Estimates for ideal, clean interfaces

At the ML-r²SCAN+rVV10 level, trigonal Te(101̄0)/tetragonal Ba₂PbO₄(110) shows an ideal work of separation of 0.45 J m⁻².

At the ML-r²SCAN+rVV10 level, FeB-type ZrGe(110)/hexagonal Zr₅Ge₃(101̄0) shows an ideal work of separation of 3.77 J m⁻².

At the ML-r²SCAN+rVV10 level, a Pd(111)/Ca-terminated CaTiO₃(010) stack (remark: this method failed a lab check: a work of adhesion's change between two substrates) shows an ideal work of separation of 1.2 J m⁻².

At the ML-r²SCAN+rVV10 level, fcc Pt(111)/rhombohedral RbLaS₂(0001) (remark: this method failed a lab check: work of separation) shows an ideal work of separation of 0.43 J m⁻².

According to ML-r²SCAN+rVV10, TaN(101̄1) (P6̄m2)/hexagonal ScTe(101̄0) has an ideal work of separation of 1.79 J m⁻².

According to ML-r²SCAN+rVV10, P63/mmc Ti3Al(10-10) on Fm-3m SrS(100) (remark: this method failed a lab check: work of separation) has an ideal work of separation of 1.11 J m⁻².

At the ML-r²SCAN+rVV10 level, cubic ZrRu(110)/cubic V₃Si(110) shows an ideal work of separation of 4.59 J m⁻².

According to ML-r²SCAN+rVV10, F-43m NiMnSb(110) on I-42m Cu2ZnSiTe4(110) (remark: this method failed a lab check: work of separation) has an ideal work of separation of 1.28 J m⁻².

According to ML-r²SCAN+rVV10, Pm-3m TbMg(100) on P-3m1 Mg3Sb2(0001) (remark: this method failed a lab check: work of separation) has an ideal work of separation of 1.77 J m⁻².

According to ML-r²SCAN+rVV10, orthorhombic YGe₃(010)/fluorite-type PtIn₂(111) has an ideal work of separation of 2.12 J m⁻².

At the ML-r²SCAN+rVV10 level, a Ce(111)/HfN(001) stack (remark: this method has passed no lab check, and failed one on pairs that react) shows an ideal work of separation of 2.63 J m⁻².

At the ML-r²SCAN+rVV10 level, tetragonal TiAl(001)/orthorhombic FeP₂(001) (remark: this method failed a lab check: work of separation) shows an ideal work of separation of 4.85 J m⁻².

According to ML-r²SCAN+rVV10, PbFCl-type NdOCl(001)/spinel ZnCr₂O₄(100) has an ideal work of separation of 1.59 J m⁻².

At the ML-r²SCAN+rVV10 level, Ir(111) on VB(111) (CrB structure) (remark: this method has passed no lab check, and failed one on pairs that react) shows an ideal work of separation of 5.08 J m⁻².

According to ML-r²SCAN+rVV10, C15 YRh₂(111)/cubic SrSe(100) (remark: this method failed a lab check: work of separation) has an ideal work of separation of 1.42 J m⁻².

According to ML-r²SCAN+rVV10, bcc Nb(110)/cubic Laves phase PrPt₂(111) has an ideal work of separation of 3.45 J m⁻².